Output of a DFT surrogate for real and hypothetical materials:

- Rh3In5O12 in Ia-3d: ML-G0W0 with spin-orbit coupling estimated band gap 2.05 eV
- (013)-oriented TaNbFe2Rh2 surface in F222: ML-r2SCAN OH adsorption energy using the regularized-restored SCAN (r²SCAN) functional -1.83 eV
- YBi3V4O16 in C222, neutral O vacancy, O-rich: ML-r2SCAN defect formation enthalpy ΔHf 4.56 eV
- Ga7ScAs8 in F-43m, Sc migration by the interstitial mechanism, charge: 3, path: the easiest: ML-r²SCAN on a learned potential's paths barrier height for migration 1.11 eV
- Cd2GeP4 in Pnma, carbon incorporated on the phosphorus sublattice: ML-r²SCAN with HSE06 band edges (remark: further charges may be stable) acceptor ionization energy (0/1−) 0.04 eV
- PbTiO3/K0.5Na0.5NbO3 on SrTiO3(001): an ML model of a dielectric-dependent hybrid with spin–orbit coupling (remark: this method failed a lab check) band offset CBM(K0.5Na0.5NbO3) − CBM(PbTiO3) -0.43 eV
- amorphous Fe76La15Hf9 oxide: ML-r²SCAN+rVV10 (remark: a learned potential made the glass) gravimetric density 6.00 g/cm³
- interface between RhSn2 and GaN(000-1): ML-r2SCAN interface energy per unit area 1.60 J/m²
- Fr2ScF5 in P4/mmm, (104) surface: ML-r2SCAN IP 6.99 eV
- interface between Gd3Si5 and diamond(100): ML-r²SCAN with HSE06 band edges (remark: this method failed a lab check; 4f levels left out) Schottky barrier Φn 4.34 eV
- (001)-oriented K5Br4Cl surface in I4/m: ML-r²SCAN+rVV10 surface energy 0.22 J/m²
- amorphous Y1O1.09N0.27 on InGaAs2: ML-r²SCAN with hybrid band edges (remark: a learned potential made the glass; this method failed a lab check) band offset CBM(Y1O1.09N0.27) − CBM(InGaAs2) 2.07 eV
- TiAl(101) in contact with SrO-terminated SrTiO3(001): ML-r²SCAN+rVV10 with HSE06 band edges Schottky barrier Φn 0.04 eV
- Hf19Si6.2Ta5.3Al2.3O67.2 glass: ML-r2SCAN (remark: a learned potential made the glass) DC dielectric constant 14.1
- crystalline AlZr–a-ZrO2 interface: ML-r2SCAN (remark: a learned potential made the glass) rigid work of separation 3.43 J/m²
- Al0.75In0.25N–Ga0.625Al0.375N heterointerface (substrate: GaN(0001)): ML-HSE06 with spin–orbit coupling (remark: this method failed a lab check) band offset VBM(In0.25Al0.75N) − VBM(Al0.375Ga0.625N) 0.08 eV